Estimated by a model fitted to DFT

{"formula": "GaP", "case": "Sb_i migration, 1+ charge state", "xc": "estimated HSE06 hybrid DFT", "migration barrier [eV]": 0.84}
{"formula": "BAs", "sg": "F-43m", "case": "Zr migration by the interstitial mechanism, zinc-blende, charge 0", "xc": "ML-predicted r2SCAN meta-GGA", "migration barrier [eV]": 2.67}
{"formula": "tetragonal ZrO2", "case": "Sr–vacancy pair moving on the Zr sublattice, 6- charge state", "xc": "ML-r2SCAN meta-GGA", "migration barrier [eV]": 3.14}
{"formula": "zincblende BN", "case": "Li–vacancy pair moving on the B sublattice, 5- charge state", "xc": "estimated r2SCAN meta-GGA", "migration barrier [eV]": 3.01}
{"formula": "hexagonal La2O3", "case": "Ta_i migration, 3+ charge state", "xc": "estimated r2SCAN meta-GGA", "migration barrier [eV]": 1.81}
{"formula": "MoS2", "sg": "P63/mmc", "case": "Al migration by the interstitial mechanism, bulk 2H, charge -1", "xc": "surrogate r2SCAN meta-GGA", "migration barrier [eV]": 1.28}
{"formula": "AlAs", "case": "B–vacancy pair moving on the Al sublattice, 3- charge state", "xc": "ML-estimated r2SCAN meta-GGA", "migration barrier [eV]": 2.12}
{"formula": "rutile TiO2", "case": "P–vacancy pair moving on the Ti sublattice, 3- charge state", "xc": "surrogate HSE06 hybrid DFT", "migration barrier [eV]": 2.02}
{"formula": "ZnTe", "case": "Mg–vacancy pair moving on the Zn sublattice, 2- charge state", "xc": "ML-estimated r2SCAN meta-GGA", "migration barrier [eV]": 1.3}
{"formula": "diamond-cubic C", "case": "Fe_i migration, 1+ charge state", "xc": "estimated r2SCAN meta-GGA", "migration barrier [eV]": 1.04}
{"formula": "ordered ferroelectric HfZrO4", "case": "Ag_i migration, neutral charge state", "xc": "surrogate HSE06 hybrid DFT", "migration barrier [eV]": 1.19}
{"formula": "GaAs", "case": "Cl–vacancy pair moving on the As sublattice, 1- charge state", "xc": "ML-estimated r2SCAN meta-GGA", "migration barrier [eV]": 2.72}